# Surrogate-model predictions for possibly hypothetical materials

With ML-r2SCAN, we obtain for CsScSiO4 (space group Pna2_1) a RI of 1.658. Calculations on CaTi2O4 (space group Pmmn) with ML-r²SCAN and HSE06 yield a RI of 2.10. With ML-r²SCANh, of the electrons alone, at long wavelengths, we obtain for Y2Te2S2O11 (space group P-1) a RI of 1.78. With ML-r²SCAN and r²SCAN+rVV10, we obtain for Rb2ZrH6 (space group Fm-3m) a RI of 1.74. Calculations on Mg5Zn5Te6Se4 (space group C2) with ML-r²SCAN, of the electrons alone, at long wavelengths yield a RI of 2.41. With ML-r²SCAN+U and HSE06, we obtain for Sr2In2O5 (space group P2_1/c) a RI of 1.95. With ML-HSE06, we obtain for RbKZnH4 (space group P-1) a RI of 1.655. Calculations on RbNbO2F2 (space group Ama2) with ML-r2SCAN yield a RI of 1.78.